Rough figures, taken from calculations and perturbed at random

Crystal; Symmetry; Case; Method; Remark; Result
4H-SiC; P63mc; N on C's site next to O on C's site; approximate HSE06; -; defect-pair binding energy for N_C(+1) + O_C(+1) → N_C–O_C(+2) -0.42 eV
monoclinic HfO2; -; nearest-neighbour configuration of Mg at a site normally held by Hf and a single Li interstitial; approximate HSE06; the host may rearrange around Mg_Hf–Li_i(+1); binding energy (attraction positive) for Mg_Hf(0) + Li_i(+1) → Mg_Hf–Li_i(+1) 0.63 eV